Output of a DFT surrogate for known or invented materials (not first-principles results):

1. Nb4Zn3 in R-3m: ML-DFT (r2SCAN) Poisson's ratio ν 0.320